Machine-learning estimates, not calculations

crystal, theory, remark, work of separation W_sep [J m⁻²]
TmAu(110) on top of LiC(011), ML-estimated r2SCAN+rVV10, this method failed a lab check: work of separation, 1.03
MoB(001) on top of Bi2Te3(0001), ML-estimated r2SCAN+rVV10, this method failed a lab check: work of separation, 0.87
FePd(001) on top of LiCl(100), ML-estimated r2SCAN+rVV10, this method failed a lab check: work of separation, 0.65
Sc(0001) on anatase-type TiO2(001), ML-estimated r2SCAN+rVV10, this method failed a lab check: a work of adhesion's change between two substrates, 3.14
V(110) on top of IrGe4(0001), ML-estimated r2SCAN+rVV10, -, 3.96
Ti2N(210) on top of PtCoO2(01-12), ML-estimated r2SCAN+rVV10, -, 3.97
Pm-3m NdZn(110) on P63mc CdSe(11-20), ML-estimated r2SCAN+rVV10, this method failed a lab check: work of separation, 1.4
Nb(110) on top of RbTbSe2(10-14), ML-estimated r2SCAN+rVV10, this method failed a lab check: work of separation, 1.28
Pt2Te3(0001) on top of Hf2Si(211), ML-estimated r2SCAN+rVV10, -, 1.63
Fm-3m Au(110) on Fm-3m NbC(100), ML-estimated r2SCAN+rVV10, -, 1.8
Pr(0001) on top of Sc3InN(100), ML-estimated r2SCAN+rVV10, -, 1.98
YB2(10-10) on top of LaPt2(110), ML-estimated r2SCAN+rVV10, -, 3.6
PtSi(011) on top of RuSb2(010), ML-estimated r2SCAN+rVV10, this method failed a lab check: work of separation, 1.91
Cu(110) on top of Ta2Ni(110), ML-estimated r2SCAN+rVV10, -, 4.38
hexagonal La(0001) on top of IrGe4(10-11), ML-estimated r2SCAN+rVV10, -, 2.87
Au(100) on top of FeP2(001), ML-estimated r2SCAN+rVV10, this method failed a lab check: work of separation, 2.28
hexagonal NbN(10-10) on top of BaPd(111), ML-estimated r2SCAN+rVV10, -, 1.76
Im-3m Cs(100) on Pm-3m CsPbBr3(100), ML-estimated r2SCAN+rVV10, this method failed a lab check: work of separation, 0.62
ZrSi(010) on top of PtGe(001), ML-estimated r2SCAN+rVV10, -, 2.22
SrMg(111) on top of Ba4Ta2O9(0001), ML-estimated r2SCAN+rVV10, this method failed a lab check: work of separation, 1.05
HfSi(001) on top of NiSi(001), ML-estimated r2SCAN+rVV10, -, 2.79
SrPd5(10-10) on top of Co2MnGe(111), ML-estimated r2SCAN+rVV10, -, 4.09
P63/mmc WS2(0001) on F-43m InAs(110), ML-estimated r2SCAN+rVV10, -, 0.26
PbBr2(001) on top of Sr2NI(11-20), ML-estimated r2SCAN+rVV10, -, 0.51
TaS3(10-1) on top of CaZnF4(112), ML-estimated r2SCAN+rVV10, this method failed a lab check: work of separation, 0.33
HoRh(110) on top of IrO2(110), ML-estimated r2SCAN+rVV10, -, 4.03
Fe2B(101) on top of TiSi2(001) (Cmcm), ML-estimated r2SCAN+rVV10, -, 3.69
CuPN2(101) on top of MgF2(100), ML-estimated r2SCAN+rVV10, -, 0.87
Pm-3m LaZn(110) on Immm CsS(010), ML-estimated r2SCAN+rVV10, this method failed a lab check: work of separation, 1.14
LaSF(001) on top of PbS(100), ML-estimated r2SCAN+rVV10, -, 1.13
Ti5Si4(101) on top of InGaO3(10-12), ML-estimated r2SCAN+rVV10, this method failed a lab check: work of separation, 2.72
Ni3P(100) on top of CsBr(110), ML-estimated r2SCAN+rVV10, this method failed a lab check: work of separation, 0.56